According to ML-r2SCAN meta-GGA, Cr₂FeN₂ [P-3, trigonal] has a largest spin moment within a sphere of 2.64 μB.
According to ML-r2SCAN shifted to the HSE06 gap, La₃TiSbO₉ [P2₁, monoclinic] has a birefringence at long wavelengths of 0.032.
According to ML-r2SCAN meta-GGA, HfTiNb₂O₆N₂ [P-1, triclinic] has a distance to the next valence band of 0.082 eV.
According to ML-r2SCAN meta-GGA, LaBa₄Ir₅ [P4/mmm, tetragonal] has a Debye temperature of 158 K.